{"formula": "CsTaB2O6", "sg": "Pmn21", "case": "W on Ta's site", "xc": "ML-r2SCAN with HSE06 band edges", "remark": "further charges may be stable", "(0/+1) CTL above the VBM [eV]": 3.86}